Rough figures, taken from calculations and perturbed at random.

The (0 0 1) in-plane migration barrier for argon interstitial migration in hexagonal moly disulfide (MoS₂) (P6₃/mmc, no. 194, bulk 2H, charge state 0) (remark: r2SCAN's barrier changed by -0.35 eV from the smaller supercell to the larger, so it may not be converged in the cell's size), according to approximate HSE, is 1.06 eV.
Approximate HSE puts the (0 0 1) in-plane migration barrier for vacancy-mediated titanium diffusion on the zinc sublattice in hexagonal zinc monoxide (ZnO) (P6₃mc, no. 186, wurtzite, charge state 0) at about 2.30 eV.
As for magnesium interstitial migration in orthorhombic hafnium(IV) oxide (HfO₂) (Pca2₁, no. 29, polar orthorhombic, charge state +2), the migration barrier along [0 0 1] with approximate HSE comes out at about 2.6 eV.
Approximate HSE predicts the (0 0 1) in-plane migration barrier for arsenic interstitial migration in hexagonal carborundum (SiC) (P6₃mc, no. 186, 4H, charge state +1, unpaired electrons: 2) (remark: If the spin changes on the way, to 0 unpaired electrons, the barrier in HSE06 could be as low as 3.06 eV) to be 2.96 eV.
